Estimated by a model fitted to DFT

P6/mmm BaAg5(10-10) on I-42d AgGaTe2(110) was studied in ML-estimated r2SCAN+rVV10 (remark: this method failed a lab check: work of separation), where its work of separation equals 1.4 J/m². the TiN(100)/Ir3Ge7(100) interface was studied in ML-estimated r2SCAN+rVV10, where its work of separation equals 1.4 J/m².